A fitted model's guesses for materials that may not exist (not first-principles results)

Compound	Space group	Case	Theory	Remark	Result
LiInSe2	I-42d, #122	(102) facet, from the bulk band edges	ML-DFT (r2SCAN)	-	IP 6.3 eV
Ba2SrIr3O9	P2/m, #10	neutral vacancy on the strontium sublattice, Sr-rich	ML-DFT (r2SCAN)	-	ΔEf 6.7 eV
Y2NiSn4	Amm2, #38	(122) facet	ML-DFT (r2SCAN)	-	work function 4.0 eV
KRbBa14Sb6Te6	C2, #5	(13-1) facet	ML-r²SCAN+rVV10	-	IP 3.4 eV
trigonal La2O3(0001) with a cubic Si(110) overlayer, lattice match 2	-	-	ML-r²SCAN+rVV10	this method failed a lab check	ideal work of separation (W_sep) 1.5 J/m^2
Zn2Cd4Ga3As3S6	Pca21, #29	-	ML-hybrid DFT (HSE06)	-	predicted band gap 1.7 eV
SnCu2HfS4	I222, #23	-	ML-hybrid DFT (HSE06)	-	electronic dielectric constant 7.6
Immm K2PtS2(011) on R-3c Cr2O3(01-12)	-	-	ML-r²SCAN+rVV10 with HSE06 band edges	-	valence band offset ΔEv (positive if lower in Cr2O3) 1.3 eV